Values estimated by a neural network for materials that may not exist:

[ML-r²SCAN+rVV10] amorphous hafnium aluminum oxynitride (Hf₀.₆₇Al₀.₃₃O₀.₆₃₁N₀.₈₀₃) (remark: a learned potential made the glass): material density = 8.30 g/cm^3
[ML-DFT (r2SCAN)] Zr9O17 (P-1), (001) surface: specific surface energy = 1.20 J/m^2
[ML-hybrid DFT (HSE06)] Ba₄Ge₃O₁₀ (C2, No. 5): predicted electronic band gap = 5.23 eV
[ML-r²SCAN with HSE06's shift] amorphous silicon boron lanthanum oxynitride (Si₀.₇₆B₀.₁₈La₀.₀₆O₀.₃₁₂N₁.₀₄₅) (remark: a learned potential made the glass; this method failed a lab check): predicted Tauc gap energy ET = 4.58 eV
[ML-DFT (r2SCAN)] CMgNiRh₂ (P4/mmm, No. 123): plasma frequency = 1.71 eV
[ML-hybrid DFT (HSE06)] LiMnVO4 (Pnma): high-frequency dielectric constant = 4.00
[ML-r²SCAN+U and HSE06] MgMn₃O₇ (R-3, No. 148): high-frequency dielectric constant = 5.20
[ML-DFT (r2SCAN)] LiScSn (P4/nmm, No. 129), interchange of one Sc atom and one Sn atom, charge: 0: antisite pair formation energy (nearby sites) = 3.46 eV
[ML-DFT (r2SCAN)] Sn in the Ru matrix (T = 850 K): free energy of solute segregation to grain boundaries = -0.68 eV
[ML-r²SCAN+rVV10] amorphous In54Te26Se20 (remark: a learned potential made the glass): material density = 5.95 g/cm^3
[ML-DFT (r2SCAN)] amorphous SiO₂/HfO₂ with a mixed-oxide dipole layer (75% W, 25% Dy) (remark: a learned potential made the glass; this method failed a lab check; the HfO2 is largely crystalline): shift in threshold voltage = -0.201 V
[ML-r²SCAN+rVV10] a-In₀.₅₈Zn₀.₁₉Si₀.₁₈Ga₀.₀₅O₁.₅ (remark: a learned potential made the glass): ΔE_form = -2.01 eV atom⁻¹
[ML-r²SCAN+rVV10] stack of two RuOCl₂ monolayers (remark: this method failed a lab check): work of separation W_sep = 0.270 J/m^2
[ML-HSE06+SOC] In₀.₃₁₂₅Ga₀.₆₈₇₅As₀.₇₅Sb₀.₂₅/Al₀.₆₂₅Ga₀.₃₇₅As₀.₄₃₇₅Sb₀.₅₆₂₅ interface, coherently strained to (001)-oriented Al₀.₈₁₂₅Ga₀.₁₈₇₅Sb (remark: this method failed a lab check): CBO (Al₀.₆₂₅Ga₀.₃₇₅As₀.₄₃₇₅Sb₀.₅₆₂₅ − In₀.₃₁₂₅Ga₀.₆₈₇₅As₀.₇₅Sb₀.₂₅) = 0.92 eV
[ML-r²SCAN with HSE06 band edges] Mg₂Y/Ga₂AsSb(001) metal-semiconductor junction (remark: this method failed a lab check): n-type Schottky barrier = -0.15 eV
[ML-r²SCAN+U] Cs₂₁F₄₈Mn₇Rb₃Yb (P-1, No. 2): predicted electronic band gap = 1.05 eV
[ML-r²SCAN+rVV10 and HSE06] RbCeSe2 (R-3m): εs = 10.6
[ML-HSE06 on a learned potential's paths] AcInO3 (Pnma), In migration by the vacancy mechanism, charge: 3, path: the easiest: diffusion barrier = 2.46 eV
[ML-r²SCAN+rVV10] Fm-3m Co₂MnSi(110)/Ia-3d Y₃Al₅O₁₂(110) (remark: this method failed a lab check): W_sep = 1.64 J/m^2
[ML-r²SCAN+rVV10] film of Os(0001) on tungsten carbide-type TaN(10−10) (remark: this method failed a lab check): W_sep = 2.98 J/m^2
[ML-r²SCAN+rVV10] AuCu₂TaTe₄(1 1 0) (P-42m, No. 111): IP = 4.56 eV
[ML-r²SCAN+rVV10] I4/mmm CaO2(001) on Fm-3m SrSe(100) (remark: this method failed a lab check): W_sep = 0.48 J/m^2
[ML-DFT (r2SCAN)] NbTe₄Tl₃(1 1 0) (I-43m, No. 217): IP = 5.08 eV
[ML-r²SCAN+rVV10] film of Cd(0001) on KBr(001) (remark: this method failed a lab check): W_sep = 0.29 J/m^2
[ML-RPBE] CrLu₂O₆Y(10-14) (R-3, No. 148): H adsorption energy (RPBE) = -0.45 eV
[ML-DFT (r2SCAN)] a-Ta₀.₅₅Si₀.₄₅O₂.₂₇ (remark: a learned potential made the glass): energy of formation per atom = -2.93 eV atom⁻¹
[ML-r²SCAN+rVV10] monolayer MoS2 on VN(100): Wad (unrelaxed) = 0.68 J/m^2
[ML-r²SCAN+D4] Ag₂Br₆Th(01-15) (R-3, No. 148): specific surface energy = 0.17 J/m^2
[ML-r²SCAN+rVV10] LuNaPo₂ (R-3m, No. 166): formation energy from the elements = -1.21 eV atom⁻¹
[ML-HSE06+SOC] Ga₀.₈₇₅In₀.₁₂₅N/AlN interface, coherently strained to (0001)-oriented ZnO (remark: this method failed a lab check): CBO (AlN − In₀.₁₂₅Ga₀.₈₇₅N) = 1.62 eV
[ML-DFT (r2SCAN)] AlAu (Pnma, No. 62), interchange of one Au atom and one Al atom, charge: 0: antisite pair formation energy (nearby sites) = 1.40 eV
[ML-DFT (r2SCAN)] GeO₅SrZr (C2/c, No. 15): valence-band hole effective mass = 2.52 m₀